Surrogate-model predictions

Q: What does ML-estimated HSE06 give for a nearest-neighbor Mo_{Hf}–Cu_{i} pair in baddeleyite-type HfO2?
A: The binding energy ((Mo_{Hf}–Cu_{i})′′′ formed from Mo_{Hf}′′ + Cu_{i}′, positive = bound) is 0.63 eV.